rhombohedral Zn2Mo3O8 in R-3m | ML-HSE06 | predicted energy band gap: 2.58 eV
rhombohedral ordered CeTe0.0625S1.9375 in R3m | ML-DD-r2SCANH with spin-orbit coupling | predicted energy band gap: 1.09 eV
tetragonal Li2PdPTe4 in I-4 | ML-GW (G₀W₀@HSE06) | predicted energy band gap: 0.85 eV
AgLi2Se3 in Cc | ML-HSE06 | predicted energy band gap: 0.04 eV
triclinic SnVF6 in P-1 | ML-HSE06 | predicted energy band gap: 1.83 eV
tetragonal Ba4Zr3TiO12 in P4/mmm | ML-HSE06 | predicted energy band gap: 3.64 eV
rhombohedral ErGa(BO3)2 in R-3 | ML-DD-r2SCANH (remark: 4f levels left out) | predicted energy band gap: 8.67 eV
orthorhombic NbBrF8 in Pcca | ML-HSE06 | predicted energy band gap: 5.28 eV